Estimates for ideal, clean interfaces

formula	method	remark	work of separation [J/m²]
film of VRh3(100) on Cu3Au(100)	ML-r2SCAN+rVV10	-	5.12
film of ZrGe(110) on IrSi(101)	ML-r2SCAN+rVV10	-	2.89
film of PdSi(101) on In(101)	ML-r2SCAN+rVV10	-	1.69
film of MoN(10-10) on KI(100)	ML-r2SCAN+rVV10	this method failed a lab check: work of separation	0.47
film of LiF(100) on AlInN2(100) [wurtzite (11-20)]	ML-r2SCAN+rVV10	-	0.73
film of CaF2(111) on Bi2Te3(0001)	ML-r2SCAN+rVV10	-	0.2
ZnWO4(010)/Be(0001) interface	ML-r2SCAN+rVV10	this method failed a lab check: a work of adhesion's change between two substrates	1.1
film of LuRh2(100) on YPd3(100)	ML-r2SCAN+rVV10	-	3.79
film of BaF2(110) on cubic CdS(100)	ML-r2SCAN+rVV10	-	0.62
film of TbMg(100) on Au(100)	ML-r2SCAN+rVV10	-	3.36
film of Hf3Si2(100) on HfRu(110)	ML-r2SCAN+rVV10	-	3.72
film of bcc W(100) on Ba4As2O(001)	ML-r2SCAN+rVV10	this method failed a lab check: work of separation	1.73
film of PdCoO2(01-12) on CrB4(001)	ML-r2SCAN+rVV10	-	2.87
film of YIr2(100) on Na(100)	ML-r2SCAN+rVV10	-	1.63
film of Pt2Si(112) on OsSb2(110)	ML-r2SCAN+rVV10	this method failed a lab check: work of separation	1.69
film of CdUO4(010) on CuGaS2(103)	ML-r2SCAN+rVV10	-	0.75
film of TaN(10-11) (P-62m) on ZrSi(010)	ML-r2SCAN+rVV10	-	3.03
film of Nb3Te4(10-10) on c-BN(100)	ML-r2SCAN+rVV10	this method failed a lab check: work of separation	1.71
HfGeO4(112)/K(110) interface	ML-r2SCAN+rVV10	this method failed a lab check: a work of adhesion's change between two substrates	1.37
film of FeAl3Si2(001) on ZnIn2Te4(100)	ML-r2SCAN+rVV10	this method failed a lab check: work of separation	1.22
film of Co2MnAl(100) on Pt(100)	ML-r2SCAN+rVV10	-	5.98
Fm-3m GeTe(100) on Amm2 KNbO3(100)	ML-r2SCAN+rVV10	-	0.28
film of FeNi3(100) on K2SnCl6(100)	ML-r2SCAN+rVV10	this method failed a lab check: work of separation	0.45
film of VB2(10-11) on TbHg(111)	ML-r2SCAN+rVV10	-	2.74
film of BiNbO4(010) on CsAgO(101)	ML-r2SCAN+rVV10	-	0.85
film of tetragonal PbTiO3(100) on Nd2S3(101)	ML-r2SCAN+rVV10	-	1.41
Pm-3m Mg3NF3(100) on Fm-3m KH(100)	ML-r2SCAN+rVV10	-	1.22
film of LiTl(110) on Ni3Sn4(001)	ML-r2SCAN+rVV10	-	1.39
baddeleyite-structured HfO2(111)/Au(111) interface	ML-r2SCAN+rVV10	this method failed a lab check: a work of adhesion's change between two substrates	0.68
film of AlN(10-10) on ZnSiN2(100)	ML-r2SCAN+rVV10	-	4.61
film of ZrGe2(010) on SrS(100)	ML-r2SCAN+rVV10	this method failed a lab check: work of separation	0.7
film of BeO2H2(001) on RbNdSe2(10-14)	ML-r2SCAN+rVV10	-	0.66